ThBeN₂ in #11 by ML-r²SCAN => elastic shear modulus 73 GPa
Ga₃Fe₂Si₃ in #72 by ML-r²SCAN => elastic shear modulus 81 GPa